Machine-learning estimates, not calculations

surrogate HSE06 predicts that the first-neighbour pair formed by the Nb_Hf substitutional defect and one C atom in place of a host Hf atom in monoclinic HfO2 (remark: shallow levels aren't counted) has a -4/-5 ionization level above the VBM of 5.28 eV.